Estimated by a model fitted to DFT

formula; method; remark; interfacial work of separation [J/m2]
orthorhombic Cu₃Sn(001) covered by B2 VTc(111); surrogate r2SCAN+rVV10; -; 3.71
titanium dioxide (101) (rutile type)–titanium nitride (001) interface; surrogate r2SCAN+rVV10; this method failed a lab check: a work of adhesion's change between two substrates; 1.17
C15 PrMg₂(100) covered by cubic tantalum nitride (100); surrogate r2SCAN+rVV10; -; 2.12
orthorhombic Ca₃GeO(110) covered by 4H-CdBr₂(0001) [4H polytype]; surrogate r2SCAN+rVV10; -; 0.57
tetragonal boron arsenate (100) covered by cubic Sc₃InN(100); surrogate r2SCAN+rVV10; this method failed a lab check: work of separation; 3.53
orthorhombic ruthenium diarsenide (010) covered by hexagonal aluminum diboride (0001); surrogate r2SCAN+rVV10; this method failed a lab check: work of separation; 2.49
orthorhombic titanium monosilicide (210) covered by cubic zirconium carbide (100); surrogate r2SCAN+rVV10; -; 2.04
cubic barium stannate (100) covered by D022 NbGa₃(001); surrogate r2SCAN+rVV10; this method failed a lab check: work of separation; 1.89
cubic YPd₃(111) covered by CsCl-type TmTl(111); surrogate r2SCAN+rVV10; -; 2.6
orthorhombic indium(I) iodide (010) covered by hexagonal tantalum disulfide (0001); surrogate r2SCAN+rVV10; this method failed a lab check: work of separation; 0.48
rutile ruthenium dioxide (100) covered by monoclinic tantalum diantimonide (001); surrogate r2SCAN+rVV10; -; 3.76
P63/mmc Ti2AlC(0001) on Pm-3m Ti3InN(111); surrogate r2SCAN+rVV10; -; 4.92
tetragonal zirconium silicon sulfide (001) covered by cubic SrTl(110); surrogate r2SCAN+rVV10; -; 0.98
P63/mmc Co(0001) on Cmcm InI(001); surrogate r2SCAN+rVV10; this method failed a lab check: work of separation; 1.11
titanium disilicide (010) (Cmcm) covered by hexagonal magnesium(10-10); surrogate r2SCAN+rVV10; -; 1.94
L12 NbIr₃(111) covered by L12 CuAu₃(110); surrogate r2SCAN+rVV10; -; 3.34
Fdd2 PtF4(010) on P42/mnm TiO2(101); surrogate r2SCAN+rVV10; -; 1.03
fcc platinum(111) covered by cubic LuPd(100); surrogate r2SCAN+rVV10; -; 5.37
hexagonal LiPd(10-10) covered by tetragonal titanium trialuminide (112); surrogate r2SCAN+rVV10; -; 3.4
rock-salt neodymium antimonide (100) covered by rhombohedral Ti₈C₅(0001); surrogate r2SCAN+rVV10; -; 2.28
MnP-structured nickel monosilicide (210)–iron(110) interface; surrogate r2SCAN+rVV10; this method has passed no lab check, and failed one on pairs that react; 3.6
orthorhombic thorium disulfide (100) covered by bcc tungsten(100); surrogate r2SCAN+rVV10; this method failed a lab check: work of separation; 2.37
Nb-terminated aluminium diboride-structured niobium diboride (0001)–cerium(001) interface; surrogate r2SCAN+rVV10; this method has passed no lab check, and failed one on pairs that react; 3.37
rhombohedral RbNdO₂(10-14) covered by hexagonal magnesium telluride (11-20); surrogate r2SCAN+rVV10; -; 0.71
Cmcm ZrSi2(001) on P-3m1 Pr2O2S(0001); surrogate r2SCAN+rVV10; this method failed a lab check: work of separation; 1.23
Ce(001) on WO2(100) (tugarinovite structure); surrogate r2SCAN+rVV10; this method has passed no lab check, and failed one on pairs that react; 2.7
cuprite-structured cuprous oxide (111)–nickel(111) interface; surrogate r2SCAN+rVV10; this method failed a lab check: a work of adhesion's change between two substrates; 2.39
tugarinovite-structured molybdenum dioxide (100)–CuPd(110) interface; surrogate r2SCAN+rVV10; this method has passed no lab check, and failed one on pairs that react; 1.63
rhombohedral Ag₃AsSe₃(11-20) covered by cubic hafnium dodecaboride (110); surrogate r2SCAN+rVV10; this method failed a lab check: work of separation; 2
tugarinovite-structured tungsten dioxide (111)–platinum(111) interface; surrogate r2SCAN+rVV10; this method has passed no lab check, and failed one on pairs that react; 2.26
Fm-3m CaS(100) on Fddd Sc2Te3(001); surrogate r2SCAN+rVV10; -; 0.46
orthorhombic scandium monogermanide (111) covered by orthorhombic palladium monosilicide (011); surrogate r2SCAN+rVV10; -; 2